Estimates from a network trained on simulations for known or invented materials (not simulated directly):

With ML-r2SCAN with HSE06's shift, we obtain for amorphous As46Ge15Te39 (remark: a learned potential made the glass; this method failed a lab check) an estimated Tauc gap of 0.7 eV.
With ML-r2SCAN with HSE06's shift, we obtain for a-(HfO2)0.611(Al2O3)0.236(Y2O3)0.153 (remark: a learned potential made the glass; this method failed a lab check) an estimated Tauc gap of 5.7 eV.
Calculations on amorphous Si73Zn18W9 oxide with ML-r2SCAN with HSE06's shift (remark: a learned potential made the glass; this method failed a lab check) yield an estimated Tauc gap of 5.0 eV.
With ML-r2SCAN with HSE06's shift, we obtain for amorphous Zr59Au41 oxide (remark: a learned potential made the glass; this method failed a lab check) an estimated Tauc gap of 3.7 eV.